ML-r2SCAN+rVV10 with HSE06 band edges gives Ba(110) on Li₃PO₄(010) a φBn of 2.21 eV.
ML-r2SCAN+rVV10 with HSE06 band edges gives Ni(111) on KBr(110) a φBn of 2.10 eV.
ML-r2SCAN+rVV10 with HSE06 band edges predicts that TiN(001) on B₂O₃(011̄1) has a φBn of 1.88 eV.
ML-r2SCAN+rVV10 with HSE06 band edges gives Al(111) on GeO2(100) (rutile structure) a φBn of -0.09 eV.
ML-r2SCAN+rVV10 with HSE06 band edges gives Fe(110) on YAlO₃(100) a φBn of 3.04 eV.
ML-r2SCAN+rVV10 with HSE06 band edges gives Fe(110) on KMgF3(110) (cubic perovskite structure) a φBn of 3.24 eV.
ML-r2SCAN+rVV10 with HSE06 band edges predicts that Sb(0001) on LaOBr(001) has a φBn of 1.75 eV.
ML-r2SCAN+rVV10 with HSE06 band edges predicts that La(111) on CaF₂(111) has a φBn of 2.06 eV.
ML-r2SCAN+rVV10 with HSE06 band edges gives CuPd(110) on MgF₂(100) a φBn of 2.96 eV.
ML-r2SCAN+rVV10 with HSE06 band edges gives Mo(110) on SrSnO3(001) (orthorhombic perovskite structure) a φBn of -0.19 eV.
ML-r2SCAN+rVV10 with HSE06 band edges gives Ru(0001) on Li2SiO3(100) (lithium metasilicate structure) a φBn of 3.27 eV.
ML-r2SCAN+rVV10 with HSE06 band edges gives NiAl(110) on BaO(001) a φBn of 0.83 eV.
ML-r2SCAN+rVV10 with HSE06 band edges gives Na(110) on LaPO₄(010) a φBn of 1.94 eV.
ML-r2SCAN+rVV10 with HSE06 band edges gives Al(111) on ZnO(101̄0) a φBn of -0.37 eV.
ML-r2SCAN+rVV10 with HSE06 band edges gives Ir(001) on AlN(101̄0) a φBn of 3.44 eV.
ML-r2SCAN+rVV10 with HSE06 band edges gives Mo(110) on PbWO₄(101) a φBn of 1.41 eV.
ML-r2SCAN+rVV10 with HSE06 band edges predicts that Cr(110) on NaTaO₃(120) has a φBn of 0.00 eV.
ML-r2SCAN+rVV10 with HSE06 band edges gives Al₃Sc(111) on Hf-terminated SrHfO₃(010) a φBn of 1.88 eV.
ML-r2SCAN+rVV10 with HSE06 band edges predicts that Ni(001) on LiCl(001) (rock salt structure) has a φBn of 3.56 eV.
ML-r2SCAN+rVV10 with HSE06 band edges predicts that Cu(001) on anatase-structured TiO₂(101) has a φBn of 0.13 eV.
ML-r2SCAN+rVV10 with HSE06 band edges predicts that Au(001) on GaPO₄(011̄2) has a φBn of 2.75 eV.
ML-r2SCAN+rVV10 with HSE06 band edges predicts that Sn(100) on Sr-terminated SrHfO₃(010) has a φBn of 2.17 eV.
ML-r2SCAN+rVV10 with HSE06 band edges predicts that Cr(110) on CeO₂(111) has a φBn of 0.61 eV.
ML-r2SCAN+rVV10 with HSE06 band edges predicts that Cu(001) on B₂O₃(011̄1) has a φBn of 2.99 eV.